Neural-network predictions for possibly hypothetical materials (not calculations).

cubic Lu₂CaSe₄ (space group Fd3̄m)
functional: ML-r2SCAN and r2SCAN+rVV10
static dielectric constant: 11.4

tetragonal PtIn₄ (space group P4/mmm), neutral indium-site vacancy (VIn), In-rich chemical potentials
functional: ML-r²SCAN
defect formation enthalpy ΔH_f: 0.73 eV

orthorhombic Fe₂O(AsO₄) (space group Pnma), neutral arsenic-site vacancy (VAs), As-rich chemical potentials
functional: ML-r2SCAN+U
defect formation enthalpy ΔH_f: 4.77 eV

tetragonal Ni₃₁AuS₃₂ (space group P4₂/ncm)
functional: ML-r²SCAN
shear elastic modulus: 43.7 GPa

β-Al₀.₇₅In₀.₅Ga₀.₇₅O₃/β-Al₁.₂₅In₀.₂₅Ga₀.₅O₃ interface, strained to β-Al₁.₂₅In₀.₂₅Ga₀.₅O₃ (001)
functional: an ML model of a dielectric-dependent hybrid + SOC
remark: this method failed a lab check
CBO (β-Al₁.₂₅In₀.₂₅Ga₀.₅O₃ relative to β-Al₀.₇₅In₀.₅Ga₀.₇₅O₃): 0.67 eV

monoclinic Li₂Ag₂UTe₄ (space group C2/m)
functional: ML-r2SCAN+rVV10
formation energy per atom: -0.76 eV/atom

cubic Pd (space group Fm3̄m), dilute Cr solute
functional: ML-r²SCAN
solution energy relative to the elemental solute: -0.69 eV

AgY(SO4)2 (space group C2/m), (110) surface, from the bulk band edges
functional: ML-r²SCAN
valence band maximum below the vacuum level: 7.65 eV

orthorhombic CdZn₂Se₃ (space group Imm2)
functional: ML-r2SCAN+rVV10
estimated band gap E_g: 1.48 eV

hexagonal Ni₃P₄Pd₃Au₂ (space group P6̄2m), (101̄1) surface
functional: ML-r²SCAN
surface formation energy: 0.91 J/m^2

Si₀.₀₉₃₇₅Ge₀.₉₀₆₂₅/Al₀.₄₃₇₅Ga₀.₅₆₂₅As interface, strained to GaP (001)
functional: ML-HSE06 + SOC
remark: this method failed a lab check
VBO (Si₀.₀₉₃₇₅Ge₀.₉₀₆₂₅ relative to Al₀.₄₃₇₅Ga₀.₅₆₂₅As): 0.83 eV

orthorhombic Li₂SnSe₃ (space group Imm2), fluorine substituting for selenium (FSe)
functional: ML-r2SCAN+rVV10 with HSE06 band edges
remark: further charges may be stable
(1+/0) thermodynamic transition level above the valence band edge: 1.02 eV